Surrogate-model predictions

At the ML-estimated HSE06 level, Sc on C's site next to Sc on C's site in 4H-SiC (remark: shallow levels aren't counted) shows a transition level below conduction band (0/-1) of 1.19 eV.
At the ML-predicted HSE06 level, substitutional Mg on the Zr sublattice paired with interstitial Co in ZrSiO4 [I41/amd] (remark: shallow levels aren't counted) shows a E_C − ε(+2/+1) of 6.38 eV.
According to ML-predicted HSE06, the In_Si-Pd_Si complex in c-Si (remark: shallow levels aren't counted) has a 0/-1 level below the conduction band minimum of 0.38 eV.
At the estimated HSE06 level, a complex of boron substituting for hafnium and a P_Si substitution in HfSiO4 [I41/amd] (remark: shallow levels aren't counted) shows a 0/-2 thermodynamic level below the CBM of 1.61 eV.